Estimates, from a fitted model

# ML-estimated volume modulus [GPa]; ML-estimated heat of formation [eV atom⁻¹]; ML-estimated Debye temperature [kelvin]; ML-estimated volume per atom [Å³]
NiS0.79Se1.21 | 80 -0.39 329 16.91
Zr2AlN | 160 -1.22 537 16.01
Te2Pd0.88Au0.12 | 62 -0.28 207 24.3
YSi6 | 90 -0.17 504 19.25
Pr2Ti2O7 | 170 -3.62 500 12.41
Zn0.9Sr0.1S (F-43m) | 71 -1.14 320 20.5
CaCuB3 | 120 -0.30 651 11.51
Ca1.01Sn0.404Pb0.606Fe0.01Si0.98O5 | 110 -2.60 425 12.71
Na2La3Cl11 | 33 -2.64 234 26.3
BaY2Al9 | 66 -0.41 403 21.4
Y4SnGe3O13 | 130 -2.91 422 13.48
Zr3Ge | 110 -0.62 283 20.8
hexagonal CrGe2 (#180) | 120 -0.04 484 14.31
Pt2W3N | 380 -0.27 345 13.58
PbTe(OH)6 | 27 -1.05 246 11.20
Sr3BrF5 | 65 -3.95 320 17.61
Rb3Ag0.7Tl0.3Cl6 | 15 -1.63 147 31.5
Sc0.48Zr0.4F3.52 | 63 -3.97 442 13.64
Ni2Mo3O | 290 -0.47 467 12.56
Zr2Ti3Mo19 | 220 -0.07 386 16.27
Mg(BrO3)2 | 21 -0.62 279 14.64
Os2C3 | 390 0.16 548 9.77
Co0.04Ni0.96 | 190 -0.01 471 10.93
Ca2ZrSiO6 | 170 -3.55 663 11.45
Ce6S4ClN3 | 77 -2.30 281 22.1
MnGeCu2 | 110 -0.07 261 13.02
LiLaH4 (Pnma) | 47 -0.59 461 10.71